Rough figures, taken from calculations and perturbed at random.

The approximate r²SCAN (VASP, relaxed) dopant segregation energy referenced to the bulk for Ga for Si in plane 3 (site 1, with 4 Si as neighbours) at a contact of amorphous Ti0.50Si0.50 on Si, sample 17 is about -0.40 eV.
We report the approximate dielectric-dependent hybrid with spin–orbit coupling E$_{c}$(KNbO$_{3}$) - E$_{c}$(Sr$_{0.5}$Pb$_{0.5}$Zr$_{0.75}$Ti$_{0.25}$O$_{3}$) for Sr0.5Pb0.5Zr0.75Ti0.25O3/KNbO3 on KTa0.75Nb0.25O3(001) (remark: this method failed a lab check: barrier for electrons) as about -1.68 eV.
In this work, the migration barrier in all three dimensions for interstitial Ag diffusion in GaP (No. 216, zinc-blende, singly positive) at the approximate r2SCAN level is about 0.3 eV.
Turning to the P–O complex (PSi–ON) in β-Si$_{3}$N$_{4}$ (remark: some electrons of O_N–P_Si(-4) may be the host's own; O_N–P_Si(-4) may not be converged), the approximate r2SCAN metastable (4-/3-) transition level above the valence band amounts to about 4.3 eV.
[approximate HSE06] The metastable (-/0) acceptor level below the conduction band for C on Si's site next to interstitial O in beta-Si3N4 (P63/m) (remark: C_Si–O_i(0) can rearrange into a lower defect; C_Si–O_i can rearrange into a lower defect) is 2.04 eV.
The entry for the Cd-on-Ga or Cd-on-In substitutional defect at the interface of In$_{0.25}$Ga$_{0.75}$N on (0001) GaN (2.85×10¹⁴ per cm²) (remark: a nearly equal site gives another shift) records the approximate HSE06 change in the band offsets of In$_{0.25}$Ga$_{0.75}$N relative to GaN as 0.30 eV.
System: the vacancy–Mg complex (VIn–MgIn) in c-In$_{2}$O$_{3}$ (remark: Mg_In–v_In(+2) can rearrange into a lower defect; the host may rearrange around Mg_In–v_In(+2); v_In(+2) can rearrange into a lower defect; the host may rearrange around v_In(+2)); functional: approximate HSE06; binding energy E$_{b}$ (> 0 is attractive) for (Mg$_{In}$-V$_{In}$) (q = +2) formed from Mg$_{In}$ (q = 0) + V$_{In}$ (q = +2): about 0.9 eV.
For F on O's site next to a vacancy of O in rutile GeO2 (P42/mnm), we find the approximate r2SCAN (0/+) donor level above the valence band to be about 2.4 eV.
What does approximate r²SCAN with HSE06 band edges give for the p-type Schottky barrier of the 6H-SiC (0001)/NbZn$_{3}$ interface (remark: this method failed its lab check)? about 2.32 eV.
Based on approximate r2SCAN, the migration energy barrier E$_{m}$ parallel to the (0 0 1) plane for interstitial Pd diffusion in MoS$_{2}$ (No. 194, bulk 2H, net charge 0) is estimated at about 0.76 eV.
